## HgNd (space group Pm-3m)
ML-DFT-r2SCAN results
F_vib(50 K): 10 meV per atom

## Ag3BiIn2O6 (space group C2/m)
ML-DFT-r2SCAN results
F_vib(50 K): 47 meV per atom

## HfLi (space group P4/nmm)
ML-DFT-r2SCAN results
F_vib(50 K): 35 meV per atom

## Au8Co3Cu8Nb2W3 (space group Cmm2)
ML-r2SCAN+rVV10 results
F_vib(50 K): 26 meV per atom

## As4HgIn4Te (space group R3m)
ML-r2SCAN+rVV10 results
F_vib(50 K): 23 meV per atom

## LaRh3Si2 (space group P6/mmm)
ML-DFT-r2SCAN results
F_vib(50 K): 36 meV per atom

## AsSe4Tl3 (space group Pnma)
ML-DFT-r2SCAN results
F_vib(50 K): 15 meV per atom

## Cs3F12Pb2Rb (space group P1)
ML-DFT-r2SCAN results
F_vib(50 K): 34 meV per atom

## InO4Pa (space group I41/amd)
ML-DFT-r2SCAN results
F_vib(50 K): 58 meV per atom

## La5SbTe4 (space group P-6m2)
ML-r2SCAN+rVV10 results
F_vib(50 K): 18 meV per atom

## V6Fe5 (space group Pm-3m)
ML-DFT-r2SCAN results
F_vib(50 K): 40 meV per atom

## C7H5O2Cl (space group P-1)
ML-DFT-r2SCAN results
F_vib(50 K): 192 meV per atom